At the ML-r2SCAN+rVV10 with HSE06 band edges level, the MgTi2O5(110)/Ta3N5(110) interface shows a VBM of the film relative to the substrate of -2.1 eV. At the ML-r2SCAN+rVV10 level, the (11-20) surface of Yb3Pu2Os4Pd3 (P3m1) shows a workfunction of 3.6 eV. According to ML-r2SCAN with HSE06 band edges, the H interstitial (H_i) in trigonal silver indium aluminum oxide Ag2InAlO4 (P-3m1) (remark: further charges may be stable) has a (+1/0) thermodynamic transition level above the valence band edge of 2.0 eV. According to ML-r2SCAN+U, with HSE06's ε∞, monoclinic C10H22MgO2 (C2/c) has a static dielectric constant κ of 3.6. According to ML-r2SCAN meta-GGA, glassy Hf0.84Sr0.09Y0.07O1.875 (remark: a learned potential made the glass) has a static relative permittivity of 18. According to ML-r2SCAN+rVV10, tetragonal LuOBr (P4/nmm) (at T = 300 K) has an isotopically pure lattice thermal conductivity of 6 W/m-K. At the ML-HSE06 hybrid DFT level, an O vacancy (V_O) in monoclinic Mo(NO3)2 (P21/c) (remark: further charges may be stable) shows a (0/-1) thermodynamic transition level above the valence band edge of 2.8 eV. According to ML-r2SCAN+rVV10 with HSE06 band edges, the SiGe(110)/CuGaSe2(110) interface, fit 2 has a VBM of the film relative to the substrate of 0.7 eV.